hexagonal PbI2(0001) [4H polytype] on top of tetragonal MgF2(110) by ML-r2SCAN+rVV10 with HSE06 band edges -> CBO (PbI2 − MgF2) -2.76 eV
CsPbSbBr6 in No. 149 by ML-r2SCAN meta-GGA -> r2SCAN Eg w/o SOC 3.08 eV